monolayer WS2 on Y(0001) by ML-r2SCAN+rVV10 with HSE06 band edges (remark: this method failed a lab check) -> n-type Schottky barrier height 0.57 eV